Task: estimate the ML-DFT (r2SCAN) result for Ca$_{2}$(BO$_{3}$)Cl (P321).
Answer: e⁻ polaron eff. mass 0.96 m₀

Task: estimate the ML-r2SCAN+rVV10 and r2SCAN result for Rb$_{3}$OCl (P6$_{3}$/mmc).
Answer: e⁻ polaron eff. mass 0.85 m₀

Task: estimate the ML-DFT (r2SCAN) result for Al$_{9}$Sb$_{12}$As$_{3}$Pb$_{12}$S$_{43}$ (P6$_{3}$/mcm).
Answer: e⁻ polaron eff. mass 0.85 m₀

Task: estimate the ML-r2SCAN+rVV10 and r2SCAN result for PdPO3F (P21/c).
Answer: e⁻ polaron eff. mass 5.5 m₀

Q: What does ML-DFT (r2SCAN) give for SrMg$_{3}$GeN$_{4}$ (I4$_{1}$/a)?
A: The e⁻ polaron eff. mass is 0.349 m₀.

Q: What does ML-DFT (r2SCAN) give for Sn(SbO$_{4}$)F (Pnma)?
A: The e⁻ polaron eff. mass is 0.45 m₀.

Q: What does ML-DFT (r2SCAN) give for SrCa$_{3}$Si$_{2}$ (strontium calcium silicide) (Pmc2$_{1}$)?
A: The e⁻ polaron eff. mass is 0.288 m₀.

Task: estimate the ML-r2SCAN+rVV10 and r2SCAN result for AgGeInSe$_{3}$ (Cm).
Answer: e⁻ polaron eff. mass 0.248 m₀

Task: estimate the ML-DFT (r2SCAN) result for TlCoTiS$_{3}$ (thallium cobalt titanium sulfide) (P2$_{1}$/m).
Answer: e⁻ polaron eff. mass 1.85 m₀

Q: What does ML-DFT (r2SCAN) give for KSH (P21/m)?
A: The e⁻ polaron eff. mass is 0.79 m₀.

Task: estimate the ML-DFT (r2SCAN) result for MgAl$_{4}$S$_{7}$ (magnesium aluminum sulfide) (C2/c).
Answer: e⁻ polaron eff. mass 0.70 m₀

Task: estimate the ML-r2SCAN+rVV10 and r2SCAN result for Sr$_{2}$CaSb$_{2}$ (strontium calcium antimonide) (Ibam).
Answer: e⁻ polaron eff. mass 0.59 m₀